compound & symmetry & system & functional & remark & ionization potential [eV] \\
\hline
Ag3AsS4 & P4_2/m, tetragonal & (100) slab, from the bulk band edges & ML-hybrid DFT (HSE06) & - & 6.16 \\
C4H7N8MgO3 & P-1, triclinic & (001) slab, from the bulk band edges & ML-r2SCAN+rVV10 & - & 6.47 \\
RaSr5O6 & C2/m, monoclinic & (31-1) slab, from the bulk band edges & ML-hybrid DFT (HSE06) & - & 4.28 \\
K2NaGaO3 & Cmme & (100) surface, from the bulk band edges & ML-hybrid DFT (HSE06) & - & 4.08 \\
SnO2 & C2/m, monoclinic & (001) slab, from the bulk band edges & ML-DFT (r2SCAN) & - & 8.36 \\
TiMgSb2O8 & Immm, orthorhombic & (011) slab, from the bulk band edges & ML-hybrid DFT (HSE06) & - & 8.68 \\
Ge2Nb4O11S & Pc & (011) surface, from the bulk band edges & ML-hybrid DFT (HSE06) & - & 6.51 \\
Zr3Zn2O8 & C2/m, monoclinic & (111) slab, from the bulk band edges & ML-DFT (r2SCAN) & - & 7.01 \\
MgSi2O5 & Cmme, orthorhombic & (001) slab, from the bulk band edges & ML-hybrid DFT (HSE06) & - & 8.16 \\
RbBS2 & I-42d, tetragonal & (101) slab, from the bulk band edges & ML-hybrid DFT (HSE06) & - & 4.96 \\
Al4RbK3As4O18 & Pm, monoclinic & (010) slab, from the bulk band edges & ML-hybrid DFT (HSE06) & - & 8.27 \\
TbKP4O12 & P2_1, monoclinic & (100) slab, from the bulk band edges & ML-DFT (r2SCAN) & 4f levels left out & 8.32 \\
NO2F & Fdd2, orthorhombic & (010) slab, from the bulk band edges & ML-hybrid DFT (HSE06) & - & 10.11 \\
Pb2SeS & Pmc2_1, orthorhombic & (120) slab, from the bulk band edges & ML-hybrid DFT (HSE06) & - & 4.96 \\
AlSb3O9 & C2/c, monoclinic & (100) slab, from the bulk band edges & ML-hybrid DFT (HSE06) & - & 9.12 \\
MoYO4 & Cmmm, orthorhombic & (111) slab, from the bulk band edges & ML-r2SCAN+U & - & 5.43 \\
RbHoS2 & I-4m2 & (116) surface, from the bulk band edges & ML-hybrid DFT (HSE06) & 4f levels left out & 5.12 \\
SnBeO3 & Cmcm, orthorhombic & (001) slab, from the bulk band edges & ML-DFT (r2SCAN) & - & 7.59 \\
Ge2HgO3 & P-3m1, trigonal & (0001) slab, from the bulk band edges & ML-DFT (r2SCAN) & - & 5.34 \\
NbAgCs2S4 & Fddd, orthorhombic & (110) slab, from the bulk band edges & ML-hybrid DFT (HSE06) & - & 5.35 \\
BaLi2O2 & Immm, orthorhombic & (011) slab, from the bulk band edges & ML-DFT (r2SCAN) & - & 3.15 \\
AmCoP2O7 & Cc & (11-1) surface, from the bulk band edges & ML-r2SCAN+U & - & 5.19 \\
V4CaBr6 & Cmcm, orthorhombic & (001) slab, from the bulk band edges & ML-hybrid DFT (HSE06) & - & 5.45 \\
Fe2GeCl8 & C2/m, monoclinic & (001) slab, from the bulk band edges & ML-r2SCAN+rVV10 & - & 7.17 \\